Estimated by a model fitted to DFT

surrogate r2SCAN predicts that Ti_i migration in tetragonal zirconia (charge state +4) has a migration barrier of 2.45 eV.
ML-r2SCAN predicts that diffusion of C-site Ta via C vacancies in 3C-silicon carbide (charge state +1) has a migration barrier of 6.06 eV.
ML-predicted r2SCAN predicts that diffusion of Se-site S via Se vacancies in zinc-blende ZnSe (charge state -2) has a migration barrier of 2.47 eV.
ML-estimated r2SCAN predicts that Ta_i migration in tetragonal strontium titanate (charge state +2) has a migration barrier of 2.14 eV.